1. monoclinic SrCa3Fe5Cr3O16 (Cm): ML-r2SCAN meta-GGA formation energy -2.36 eV atom⁻¹